Crystal	Method	Remark	Result
amorphous silicon-tellurium-selenium (14 at.% Si, 72 at.% Te and 14 at.% Se)	ML-r2SCAN+D3	a learned potential made the glass	energy of formation 0.01 eV/atom
Sr3SnO (100) on a lutetium oxide (100) substrate	ML-r2SCAN+rVV10 with HSE06 band edges	this method failed a lab check	n-type SBH 1.30 eV